| Compound | Symmetry | Method | Remark | Result |
|---|---|---|---|---|
| hexagonal Tb(0001) on orthorhombic Ba2ZnAs2(010) | - | ML-r2SCAN+rVV10 with HSE06 band edges | this method failed a lab check; 4f levels left out | n-SBH 0.1 eV |
| amorphous Ta21.5Ti5.7Bi3O69.7 | - | ML-r2SCAN+rVV10 | a learned potential made the glass | tensile modulus 91 GPa |
| barium orthosilicate (Ba2SiO4) | P21/c | ML-r2SCAN meta-GGA | - | electron band mass 0.7 m₀ |
| Zr3NiAg3O7 | Im-3 | ML-r2SCAN meta-GGA | without LO-TO splitting | highest optical phonon frequency at Γ 643 1/cm |